1. niobium monoboride [P4/mmm], neutral vacant Nb site, Nb-rich: ML-r2SCAN formation energy before geometry optimization 4.68 eV
2. Rh4AgGa [Cmmm]: ML-r2SCAN 700–1350 nm absorption cross section per volume of a sphere in water in the small-particle limit 2.75 μm²/μm³
3. La3CoSn [P-1]: ML-r2SCAN universal anisotropy index A^U 1.30
4. V2S [Cmcm]: ML-r2SCAN+rVV10 largest sphere-integrated spin magnetic moment 0.87 μB
5. Ag3Au5S4 [P42/m]: ML-r2SCAN F_vib(200 K) -16.2 meV per atom
6. CaPdRe2 [R-3m]: ML-r2SCAN 450 nm reflectance 54.1 %
7. ZrCo4Rh [F-43m]: ML-r2SCAN density of states at the Fermi energy including spin-orbit interaction 0.77 per eV per atom
8. AgAlSi3O8 [P-1], at 300 K: ML-r2SCAN lattice thermal conductivity along the c axis 1.29 W/m·K
9. SrAu3Sn2 [C2/m]: ML-r2SCAN 650 nm reflectance 61.9 %
10. ordered Ca0.5Ba0.5Se [Cm], I at the Se position, in the growth that favours it most: ML-r2SCAN+rVV10 with HSE06 band edges (remark: further charges may be stable) formation energy at the VBM for charge state +1 -2.12 eV
11. Sc8SnSb3Te4 [R-3m]: ML-r2SCAN+rVV10 700–1350 nm absorption cross section per volume of a sphere in water in the small-particle limit 7.08 μm²/μm³
12. C5Te2Se2 [C2/m]: ML-r2SCAN interband imaginary permittivity ε″ at 0.75 eV 6.6